A fitted model's guesses for known or invented materials.

Calculations on the MgSe(100)/TlI(010) interface with ML-r2SCAN+rVV10 with HSE06 band edges yield a band offset VBM(MgSe) − VBM(TlI) of 0.14 eV.
With ML-r2SCAN meta-GGA, we obtain for silver copper sulfide (Ag3CuS2) (space group I41/a) an electronic dielectric constant of 8.7.